Approximate values: calculated results with some random noise added.

The transition level below conduction band (0/-1) obtained with approximate PBE0 for Ga on Al's site next to Sc on Al's site in wurtzite AlN (P63mc) (remark: at or just beyond a band edge in HSE06) is 0.02 eV.
Going by approximate r2SCAN meta-GGA, the lowest energy found relative to the nearest pair (charge +1, 3.74 Å apart) for a nearest-neighbor Ge_Ga–P_N pair in gallium nitride (GaN) should be about 0.22 eV.
Entry for O in place of N at the interface of Al0.25Ga0.75N on GaN(0001) (2.85×10¹⁴ per cm²): approximate r2SCAN meta-GGA partition energy (inside Al0.25Ga0.75N less inside GaN) = -0.09 eV.
According to approximate r2SCAN+rVV10 with HSE06 band edges, the electron barrier from the lower sheet into the upper for 1L-Cu2WS4/1L-Bi2Se3 equals 1.31 eV.
Property: migration barrier (within the (0 0 1) plane); system: Al migration by the interstitial mechanism in LiTaO3 (R3c, rhombohedral, charge +3); approximate HSE06 hybrid DFT value: about 2.69 eV.
